These calculated values have been blurred a little, so none is exact.

With exchange and correlation described by approximate HSE06 hybrid DFT, the binding energy (positive if they attract) (between neutral defects) for a vacancy–F defect pair (V_Ge–F_O) in rutile GeO2 (P42/mnm) (remark: the host may rearrange around F_O–v_Ge(0); F_O–v_Ge can rearrange into a lower defect; v_Ge(0) can rearrange into a lower defect; the host may rearrange around v_Ge(0); v_Ge can rearrange into a lower defect) is 3.2 eV.
The approximate HSE06 hybrid DFT number for the binding energy (positive if they attract) (between neutral defects) of B on Ga's site next to Fe on Ga's site in wurtzite GaN (P63mc) is about -0.2 eV.
The binding energy (positive if they attract) (between neutral defects) for a vacancy–O defect pair (V_Mo–O_S) in 2H-MoS2, according to approximate HSE06 hybrid DFT, is about 0.76 eV.
System: a F–S defect pair (F_i–S_C) in 4H-SiC (P63mc); functional: approximate HSE06 hybrid DFT; binding energy (positive if they attract) (between neutral defects): about 3.75 eV.
The approximate HSE06 hybrid DFT value of the binding energy (positive if they attract) (between neutral defects) for Te on Si's site next to Te on Si's site in diamond cubic Si (Fd-3m) is about 0.72 eV.
For F on O's site next to Y on Zr's site in ZrSiO4 (I41/amd), the approximate HSE06 hybrid DFT binding energy (positive if they attract) (between neutral defects) is about 6.11 eV.
The entry for a vacancy–Mg defect pair (V_N–Mg_Ga) in wurtzite GaN records the approximate HSE06 hybrid DFT binding energy (positive if they attract) (between neutral defects) as 3.96 eV.
Within approximate HSE06 hybrid DFT, the binding energy (positive if they attract) (between neutral defects) for B on Mg's site next to a vacancy of O in MgO (Fm-3m) (remark: B_Mg–v_O can rearrange into a lower defect) comes to 0.35 eV.
Note that the approximate HSE06 hybrid DFT binding energy (positive if they attract) (between neutral defects) for an In–C defect pair (In_Hf–C_O) in m-HfO2 is about 2.94 eV.
For a H–P defect pair (H_i–P_Ge) in α-Ge, approximate HSE06 hybrid DFT gives the binding energy (positive if they attract) (between neutral defects) as 1.4 eV.
Entry for a C–C defect pair (C_Si–C_Si) in diamond cubic Si (Fd-3m): approximate HSE06 hybrid DFT binding energy (positive if they attract) (between neutral defects) = -1.46 eV.
For the binding energy (positive if they attract) (between neutral defects) for a vacancy–La defect pair (V_O–La_Zr) in zircon (ZrSiO4), the approximate HSE06 hybrid DFT value is 3.90 eV.
